1. InGa₃N₄ [Cm, #8], O replacing N: ML-HSE06 (remark: further charges may be stable) (+/0) level relative to the valence band maximum 2.17 eV
2. Na₄SrP₂ [P2/m, #10], P vacancy: ML-HSE06 (remark: further charges may be stable) (+/0) level relative to the valence band maximum 1.50 eV
3. Ag₂CdSnSe₃S [Cm, #8], F replacing Se: ML-DD-RSH-CAM (remark: further charges may be stable) (+/0) level relative to the valence band maximum 1.12 eV
4. Ba₂TeTiO₆ [Fm3̄m, #225], Y replacing O: ML-r2SCAN with HSE06 band edges (remark: further charges may be stable) (+/0) level relative to the valence band maximum 1.61 eV
5. Al₂GeO₅ [P2₁/c, #14], O vacancy: ML-r2SCAN with HSE06 band edges (remark: further charges may be stable) (+/0) level relative to the valence band maximum 2.59 eV
6. NaPr(SeO₄)₂ [P1̄, #2], F replacing O: ML-HSE06 (remark: further charges may be stable; 4f levels left out) (+/0) level relative to the valence band maximum 2.68 eV
7. Y₄Ge₃O₁₂ [P1̄, #2], Y vacancy: ML-HSE06 (remark: further charges may be stable) (+/0) level relative to the valence band maximum 1.38 eV
8. SiO₂ (silica) [P3₂21, #154], P replacing Si: ML-r2SCAN with HSE06 band edges (remark: further charges may be stable) (+/0) level relative to the valence band maximum 5.97 eV
9. Ba₄SrO₅ [I4/m, #87], Pr replacing Sr: ML-r2SCAN with HSE06 band edges (remark: further charges may be stable; 4f levels left out) (+/0) level relative to the valence band maximum 3.48 eV
10. MgZn7O8 [Cm], interstitial H: ML-HSE06 (remark: further charges may be stable) (+/0) level relative to the valence band maximum 2.81 eV
11. Hg2ZnS3 [Cmc21], interstitial H: ML-r2SCAN with HSE06 band edges (remark: further charges may be stable) (+/0) level relative to the valence band maximum 1.26 eV
12. ZnZrN₂ [I4̄2d, #122], interstitial Zr: ML-r2SCAN with HSE06 band edges (remark: further charges may be stable) (+/0) level relative to the valence band maximum 2.79 eV
13. Cu₂CdPSe₄ [Pmn2₁, #31], Sc replacing Cd: ML-r2SCAN with HSE06 band edges (remark: further charges may be stable) (+/0) level relative to the valence band maximum 1.19 eV
14. BaS2 [C2/c], Cl on S's site: ML-r2SCAN+rVV10 with HSE06 band edges (remark: further charges may be stable) (+/0) level relative to the valence band maximum 1.35 eV
15. SrWSiN₄ [P1, #1], Sr vacancy: ML-DD-RSH-CAM (remark: further charges may be stable) (+/0) level relative to the valence band maximum 0.87 eV
16. YLuO₃ [Pnma, #62], interstitial Lu: ML-HSE06 (remark: further charges may be stable) (+/0) level relative to the valence band maximum 5.31 eV